Learned estimates of DFT results for possibly hypothetical materials (not calculations).

HoCrSi (P4/nmm); ML-r2SCAN; total density of states (TDOS) at E_F 0.368 per eV per atom